Within ML-HSE06 + SOC, In0.6875Ga0.3125As/Zn0.4375Mg0.5625Se on ZnTe(001) (remark: this method failed a lab check) is found to have a band offset CBM(Zn0.4375Mg0.5625Se) − CBM(In0.6875Ga0.3125As) of 1.1 eV.

Within ML-r2SCAN, a-Zr0.81La0.19 (remark: a learned potential made the glass; the modulus is about 15% above a fully relaxed glass's) is found to have a tensile modulus of 48 GPa.

C2/m NbAs2(10-1) on top of I-42d CdSnAs2(110) was studied in ML-r²SCAN+rVV10 with HSE06 band edges (remark: this method failed a lab check), where its electron injection barrier equals -0.3 eV.

a-Ta0.9Hf0.1O2.45 on top of 4H-SiC was studied in ML-r²SCAN with hybrid band edges (remark: a learned potential made the glass; this method failed a lab check), where its conduction band discontinuity (Ta0.9Hf0.1O2.45 relative to 4H-SiC) equals 0.4 eV.

amorphous Hf0.7Ti0.3O2 on monolayer WSe2 was studied in ML-r²SCAN with hybrid band edges (remark: a learned potential made the glass; this method failed a lab check), where its conduction band discontinuity (Hf0.7Ti0.3O2 relative to WSe2) equals 0.7 eV.

I-42d CuInSe2(110) on Amm2 KNbO3(010) was studied in ML-r²SCAN+rVV10 with HSE06 band edges, where its band offset VBM(CuInSe2) − VBM(KNbO3) equals 2.9 eV.

the Fm-3m K2O(110)/P21/m ZrSe3(001) heterojunction was studied in ML-r²SCAN+rVV10 with HSE06 band edges, where its band offset VBM(K2O) − VBM(ZrSe3) equals -0.1 eV.

Fm-3m NbN(100) on top of Pm-3m KMgF3(110) was studied in ML-r²SCAN+rVV10 with HSE06 band edges (remark: this method failed a lab check), where its electron injection barrier equals 2.2 eV.